ML-r2SCAN predicts that CHf6O3Zr2 (I4/mmm, no. 139) has a plasma frequency of 3.51 eV.
an ML model of a dielectric-dependent hybrid+SOC gives β-Al0.75Ga1.25O3/β-In0.25Ga1.75O3 on β-In0.25Ga1.75O3(010) (remark: this method failed a lab check) a valence-band edge of β-Al0.75Ga1.25O3 above that of β-In0.25Ga1.75O3 of 0.08 eV.
ML-r²SCAN+U predicts that O8PtRuSr (Pmn21, no. 31) has an E_form of -1.13 eV atom⁻¹.
ML-r²SCAN+rVV10 predicts that TiAl(101) on Nb-ended NbB2(0001) (aluminium diboride structure) (remark: this method failed a lab check) has an interfacial work of separation of 4.55 J m⁻².
ML-r2SCAN predicts that lithium in gold at 450 K has a Gibbs energy of GB segregation of -0.08 eV.
ML-r²SCAN+rVV10 predicts that BrClSr (Pnma, no. 62) has an effective mass of holes of 2.11 m_0.
ML-r²SCAN+rVV10 predicts that a (120)-oriented BiS6Sb3 surface (Pmc21, no. 26) (from the bulk band edges) has an E_vac − E_VBM of 5.85 eV.
ML-r2SCAN predicts that α-Ga2O3 (0001) covered by Ru2P has an energy per unit interface area of 1.53 J m⁻².